Compound  Method  Remark  min(W_sep, 2γ_metal) [J/m²]
K(110)/Nb2O5(111) (B-type pentoxide structure) interface  ML-r²SCAN+rVV10  this method failed a lab check  0.289
V(110)/Ni2B(101) (CuAl2 structure) interface  ML-r²SCAN+rVV10  this method failed a lab check  5.4
V(110) on Sc-ended ScB2(11−21) (aluminium diboride structure)  ML-r²SCAN+rVV10  this method failed a lab check  3.17
Pd(001)/Si-terminated Mo5Si3(110) (W5Si3 structure) interface  ML-r²SCAN+rVV10  this method failed a lab check  3.96